# Learned estimates of DFT results for real and hypothetical materials (not calculations)

1. monoclinic RaTcO3Cl3 [No. 8]: ML-HSE06 predicted band gap 2.95 eV
2. Rb2K12Se7 [R-3]: ML-G0W0 with spin-orbit coupling predicted band gap 3.63 eV
3. monoclinic Li2ZnSnSe4 [No. 7]: ML-HSE06 predicted band gap 2.60 eV
4. orthorhombic K3InSb2 [No. 72]: ML-HSE06 predicted band gap 1.26 eV
5. orthorhombic Sr2NbSi [No. 38]: ML-HSE06 predicted band gap 0.00 eV
6. trigonal MgB2C2 [No. 164]: ML-DD-r2SCANH with spin-orbit coupling predicted band gap 2.14 eV
7. Sr2MgCdIrO6 [I-4m2]: ML-HSE06 predicted band gap 0.90 eV
8. In2GeSe4 [C2/m]: ML-HSE06 predicted band gap 0.54 eV
9. orthorhombic YBi(AsO4)2 [No. 41]: ML-HSE06 predicted band gap 4.98 eV
10. orthorhombic BeSnO3 [No. 62]: ML-GW (G0W0 from r2SCAN) predicted band gap 4.99 eV
11. rhombohedral B2Sb2O7F2 [No. 148]: ML-GW (G0W0 from r2SCAN) predicted band gap 5.98 eV
12. triclinic C9H22ClNO6 [No. 2]: ML-HSE06+D3 predicted band gap 6.86 eV
13. tetragonal NiZrSe5 [No. 139]: ML-HSE06 predicted band gap 0.00 eV
14. rhombohedral Na6WO6 [No. 148]: ML-HSE06 predicted band gap 4.46 eV
15. rhombohedral CsSrNbTe2Se2 [No. 166]: ML-HSE06 predicted band gap 1.46 eV
16. cubic LiBa4Ga3N6 [No. 229]: ML-DD-RSH-CAM with spin-orbit coupling predicted band gap 1.92 eV
17. AsIn2S4 [Imma]: ML-HSE06 with spin-orbit coupling predicted band gap 0.00 eV
18. hexagonal Zn3ZrS5 [No. 194]: ML-HSE06 predicted band gap 0.49 eV
19. BiCu3O2(SO3)2Cl [Pmmn]: ML-HSE06 predicted band gap 3.10 eV
20. triclinic Mg2As2O5 [No. 2]: ML-HSE06 predicted band gap 4.54 eV
21. NbO(AsO4) [Cc]: ML-HSE06 predicted band gap 4.83 eV
22. cubic FePdCuMn [No. 216]: ML-HSE06 predicted band gap 0.00 eV
23. Sr8ZrRe2W3O25 [R3]: ML-HSE06 predicted band gap 1.07 eV
24. tetragonal Li3Sm3Mg6Si8O30 [No. 92]: ML-GW (G0W0 from r2SCAN) (remark: 4f levels left out) predicted band gap 7.00 eV
25. Sr3Er2O5Br2 [I4/mmm]: ML-HSE06 (remark: 4f levels left out) predicted band gap 5.12 eV
26. tetragonal PbSc2Te4 [No. 141]: ML-HSE06 predicted band gap 0.97 eV
27. tetragonal K2ZrTe3 [No. 139]: ML-HSE06 predicted band gap 0.67 eV
28. tetragonal CuAl5Se8 [No. 111]: ML-DD-r2SCANH with spin-orbit coupling predicted band gap 2.70 eV
29. CuGaSi2N4 [Pc]: ML-HSE06 predicted band gap 3.38 eV
30. MgTi2O4 [Imm2]: ML-HSE06 predicted band gap 1.61 eV
31. cubic Rb2NaLuH6 [No. 225]: ML-HSE06 predicted band gap 4.21 eV
32. tetragonal Mg3TiCuN4 [No. 108]: ML-HSE06+D3 predicted band gap 0.23 eV